Estimated by a model fitted to DFT

monoclinic HfO₂ (space group P2₁/c), Te_{O}–Beᵢ pair
functional: ML-HSE06 hybrid DFT
remark: shallow levels aren't counted
transition level above valence band (+8/+6): 0.59 eV